Task: estimate the ML-r²SCAN+rVV10 result for a V_Se⁰ center in CdPtRh₂Se₆ [I4/mmm, tetragonal] (Se-rich).
Answer: formation energy 2.14 eV

Q: What does ML-r²SCANh give for a neutral Te vacancy in MgZn2Te3 [P21] (Te-rich)?
A: The formation energy is 3.54 eV.

Q: What does ML-r2SCAN give for a neutral Mn vacancy in Sr3Mn2Zn9 [Immm] (Mn-rich)?
A: The formation energy is 0.71 eV.

Task: estimate the ML-r2SCAN result for a V_O⁰ center in MgIn₂Ir₂Pb₂O₁₁ [Cc, monoclinic] (O-rich).
Answer: formation energy 1.07 eV